Machine-learning estimates, not calculations

formula	case	functional	remark	transition level for +2/+1 relative to the VBM [eV]
B4 ZnO	Se at an O site beside S in place of one O atom	ML-estimated HSE06	shallow levels aren't counted	0.48